Calculated results with some random noise added

When N on the O sublattice immediately neighbouring N substituting for O in crystalline InGaZnO4, with Ga and Zn ordered in rows is calculated with approximate HSE06 (remark: N_O–N_O(+3) may not be converged), the thermodynamic charge transition level (+3/+2) from the valence band is 1.69 eV.

We ran approximate HSE06 on the Ca-on-Al substitution adjacent to Zn on the Al sublattice in alpha-Al2O3 [R-3c] (remark: the host may rearrange around Ca_Al–Zn_Al(+2); the host may rearrange around Ca_Al–Zn_Al(+1)) and found that its +2/+1 charge-state transition energy above the VBM is 0.66 eV.

We ran approximate HSE06 on Nb on Hf's site next to interstitial H in monoclinic HfO2 [P21/c] and found that its position of the +2/+1 level above the VBM is 3.6 eV.

When the first-neighbour pair formed by Au on the Si sublattice and the Ge-on-Si substitution in silicon is calculated with approximate HSE06, the +1/0 charge-state transition energy above the VBM is 0.08 eV.